Estimates for ideal, clean interfaces

- Pnma PdGe(111) on P4/mmm CoPt(100): ML-r2SCAN+rVV10 ideal work of separation 3.53 J/m²
- interface between Al(111) and ZrN(001): ML-r2SCAN+rVV10 (remark: this method has passed no lab check, and failed one on pairs that react) ideal work of separation 1.82 J/m²
- Im-3m Fe(110) on Cmcm Pd3S(111): ML-r2SCAN+rVV10 ideal work of separation 3.35 J/m²
- Rh(111) [Fm-3m]/TlBr(100) [Pm-3m] interface: ML-r2SCAN+rVV10 (remark: this method failed a lab check: work of separation) ideal work of separation 0.83 J/m²
- interface between TiN(001) and Nb2O5(110): ML-r2SCAN+rVV10 (remark: this method failed a lab check: a work of adhesion's change between two substrates) ideal work of separation 1.36 J/m²
- Pm-3m YAg(100) on P63/mmc La(0001): ML-r2SCAN+rVV10 ideal work of separation 2.03 J/m²
- Cr3C2(001) [Pnma]/Ta6S(001) [C2/c] interface: ML-r2SCAN+rVV10 ideal work of separation 4.72 J/m²
- Ti9Se2(010) [Pbam]/YN(100) [Fm-3m] interface: ML-r2SCAN+rVV10 (remark: this method failed a lab check: work of separation) ideal work of separation 1.89 J/m²